Learned estimates of DFT results for known or invented materials

compound; space group; case; functional; surface energy per unit area [J/m^2]
ordered Ti0.2Zr0.8C; I4/mmm; (001) facet; ML-DFT-r2SCAN; 1.68
Sc2HfN3; P-3m1; (01-11) facet; ML-DFT-r2SCAN; 2.02
SrGa2Co2Si3; P4mm; (101) facet; ML-DFT-r2SCAN; 1.24
Y3Al; P6_3/mmc; (0001) facet; ML-DFT-r2SCAN; 1.06
LuScAl2O6; Ibca; (011) surface; ML-DFT-r2SCAN; 1.56
Au3AsTe4; P-43m; (310) facet; ML-r²SCAN+rVV10; 0.32
Mg20CuAg3Pd8; Pbam; (210) facet; ML-DFT-r2SCAN; 1.04
KLiMgSiS4; P2_1; (10-1) facet; ML-r²SCAN+rVV10; 0.41
K4Pt3SbO12; P-1; (111) facet; ML-DFT-r2SCAN; 0.50
Ac3Mn2Sb3O14; R-3m; (01-12) facet; ML-DFT-r2SCAN; 1.18
Mg2Pt3In; Cmmm; (110) facet; ML-DFT-r2SCAN; 1.49
Cd2GaBi5; Cm; (11-1) facet; ML-r²SCAN+rVV10; 0.46
K4PtBO3N; Imm2; (011) surface; ML-r²SCAN+rVV10; 0.47
YbF2; P42/mnm; (113) surface; ML-DFT-r2SCAN; 0.61
Y3GaN2; P6_3/mmc; (10-10) facet; ML-DFT-r2SCAN; 1.08
NaY(CN2)2; I422; (001) surface; ML-DFT-r2SCAN; 0.71